Crystal  Space group  Method  Intensity reflection coefficient at 633 nm [%]
hafnium platinum tin arsenide Hf2Pt4Sn3As  P-4m2  ML-r²SCAN  52.1
intermetallic BaOsMg  P4/nmm  ML-r²SCAN  52.4
Ga10MoIr2Rh5  Pm  ML-r²SCAN  50.9
ordered Y2Sn0.5Ge0.5N  P-6m2  ML-r²SCAN  54.0
Sc3Y2CO5  R-3m  ML-r²SCAN  15.8
VThCAs  P63mc  ML-r²SCAN  46.6
intermetallic Ca12Al3RuRh2  P-3m1  ML-r²SCAN  57.9
intermetallic TcIr6Ga5  Cmmm  ML-r²SCAN  51.7